1. Sr2FeS3Br bilayer: ML-r²SCAN+rVV10 (remark: this method failed a lab check) work of separation 0.295 J/m²